Estimated by a model fitted to DFT

ML-HSE06 gives a fluorine interstitial beside iron at a zinc site in InGaZnO4 [P2/m] (an ordered alloy) a complex binding energy for total charge -1 of 0.28 eV. ML-estimated HSE06 predicts that an extra Cu atom between lattice sites directly beside substitutional Al on the Hf site in monoclinic HfO2 has an energy released by the reaction Al_Hf(-1) + Cu_i(+2) → Al_Hf–Cu_i(+1) of 1.53 eV.